ML-r²SCAN predicts that Ir3Ag6Cu3VTa3 [P3m1] has a plasma frequency ωp of 2.9 eV. ML-HSE06 predicts that amorphous Al49Si37La14 oxide (remark: a learned potential made the glass) has an estimated Eg (with band tails) of 5.6 eV.